- Na3SCl7 (space group Cm): ML-r2SCAN+rVV10 shifted to the HSE06 gap n(589 nm) 2.03
- KTlGeSe$_3$ (space group C2/m, no. 12): ML-r2SCAN+rVV10 shifted to the HSE06 gap n(589 nm) 2.83